Surrogate-model predictions

{"compound": "Ta(111) grown on SrNb4O6(001)", "method": "ML-predicted r²SCAN+rVV10", "work of separation (WoS) [J/m^2]": 2.38}
{"compound": "Ag2SO4(001) grown on InI(010)", "method": "ML-predicted r²SCAN+rVV10", "work of separation (WoS) [J/m^2]": 0.48}
{"compound": "Hf5Al3N(10-11) grown on InSbS3(001)", "method": "ML-predicted r²SCAN+rVV10", "remark": "this method failed a lab check: work of separation", "work of separation (WoS) [J/m^2]": 2.59}
{"compound": "NbGe2(10-10) grown on TiAl(101)", "method": "ML-predicted r²SCAN+rVV10", "work of separation (WoS) [J/m^2]": 3.27}
{"compound": "Mg(0001) on PbWO4(101) (scheelite structure)", "method": "ML-predicted r²SCAN+rVV10", "remark": "this method failed a lab check: a work of adhesion's change between two substrates", "interfacial cleavage energy [J/m^2]": 0.55}
{"compound": "Cmcm Hf3AlN(001) on I4/mmm Pt2Si(112)", "method": "ML-predicted r²SCAN+rVV10", "work of separation (WoS) [J/m^2]": 3.66}
{"compound": "LaZn5(11-21) grown on MgF2(110)", "method": "ML-predicted r²SCAN+rVV10", "remark": "this method failed a lab check: work of separation", "work of separation (WoS) [J/m^2]": 0.66}
{"compound": "I4/mmm CaO2(001) on I-42d CaGeN2(101)", "method": "ML-predicted r²SCAN+rVV10", "work of separation (WoS) [J/m^2]": 1.32}
{"compound": "cubic HfO2(111) grown on CsS(101)", "method": "ML-predicted r²SCAN+rVV10", "work of separation (WoS) [J/m^2]": 0.29}
{"compound": "LuS(100) grown on Ca4Al6O13(100)", "method": "ML-predicted r²SCAN+rVV10", "remark": "this method failed a lab check: work of separation", "work of separation (WoS) [J/m^2]": 1.35}
{"compound": "NbB(001) grown on Pd2B(010)", "method": "ML-predicted r²SCAN+rVV10", "work of separation (WoS) [J/m^2]": 3.62}
{"compound": "Hf3Ge2(100) grown on TlBr(110)", "method": "ML-predicted r²SCAN+rVV10", "remark": "this method failed a lab check: work of separation", "work of separation (WoS) [J/m^2]": 1.25}
{"compound": "trigonal La2O3(0001) grown on BAs(110)", "method": "ML-predicted r²SCAN+rVV10", "work of separation (WoS) [J/m^2]": 1.27}
{"compound": "NiSi2(110) grown on Zr2Se(100)", "method": "ML-predicted r²SCAN+rVV10", "work of separation (WoS) [J/m^2]": 1.69}
{"compound": "hexagonal C(0001) grown on BaAgP(0001)", "method": "ML-predicted r²SCAN+rVV10", "remark": "this method failed a lab check: work of separation", "work of separation (WoS) [J/m^2]": 0.53}
{"compound": "Pmn21 TaIrTe4(001) on Pmn21 Cu2MgSiS4(010)", "method": "ML-predicted r²SCAN+rVV10", "remark": "this method failed a lab check: work of separation", "work of separation (WoS) [J/m^2]": 0.38}
{"compound": "ScGe(111) grown on Ho2O2Se(0001)", "method": "ML-predicted r²SCAN+rVV10", "remark": "this method failed a lab check: work of separation", "work of separation (WoS) [J/m^2]": 1.25}
{"compound": "TiSi2(010) (Fddd) grown on FeNi3(100)", "method": "ML-predicted r²SCAN+rVV10", "work of separation (WoS) [J/m^2]": 4.47}
{"compound": "Pd2Ge(11-21) grown on In(101)", "method": "ML-predicted r²SCAN+rVV10", "work of separation (WoS) [J/m^2]": 1.84}
{"compound": "As(0001) grown on tetragonal YSi2(001)", "method": "ML-predicted r²SCAN+rVV10", "work of separation (WoS) [J/m^2]": 0.61}
{"compound": "tetragonal BaTiO3(100) grown on Cu2S(101)", "method": "ML-predicted r²SCAN+rVV10", "work of separation (WoS) [J/m^2]": 0.73}
{"compound": "Fe4N(110) grown on RuO2(110)", "method": "ML-predicted r²SCAN+rVV10", "work of separation (WoS) [J/m^2]": 3.82}
{"compound": "Pd16S7(110) grown on V2GaC(0001)", "method": "ML-predicted r²SCAN+rVV10", "work of separation (WoS) [J/m^2]": 4.36}
{"compound": "NbB(010) grown on Ca2GeO4(100)", "method": "ML-predicted r²SCAN+rVV10", "remark": "this method failed a lab check: work of separation", "work of separation (WoS) [J/m^2]": 1.32}
{"compound": "HoTl(111) grown on NbIr3(111)", "method": "ML-predicted r²SCAN+rVV10", "work of separation (WoS) [J/m^2]": 3.58}
{"compound": "I4/mmm La2BiO2(101) on C2/m As2Te3(001)", "method": "ML-predicted r²SCAN+rVV10", "remark": "this method failed a lab check: work of separation", "work of separation (WoS) [J/m^2]": 1.18}
{"compound": "Zn(0001) on TiO2(110) (brookite structure)", "method": "ML-predicted r²SCAN+rVV10", "remark": "this method failed a lab check: a work of adhesion's change between two substrates", "interfacial cleavage energy [J/m^2]": 0.54}
{"compound": "CdUO4(010) grown on CuGaS2(103)", "method": "ML-predicted r²SCAN+rVV10", "work of separation (WoS) [J/m^2]": 0.75}
{"compound": "Ce(111) in contact with LiCl(001) (rock salt structure)", "method": "ML-predicted r²SCAN+rVV10", "remark": "this method failed a lab check: a work of adhesion's change between two substrates", "interfacial cleavage energy [J/m^2]": 0.49}
{"compound": "TbAs(100) grown on V3Sb(110)", "method": "ML-predicted r²SCAN+rVV10", "work of separation (WoS) [J/m^2]": 3.03}
{"compound": "TiAl3(112) grown on Ta3I7(001)", "method": "ML-predicted r²SCAN+rVV10", "remark": "this method failed a lab check: work of separation", "work of separation (WoS) [J/m^2]": 0.48}
{"compound": "F-43m NiMnSb(100) on C2/m NbSb2(20-1)", "method": "ML-predicted r²SCAN+rVV10", "work of separation (WoS) [J/m^2]": 2.19}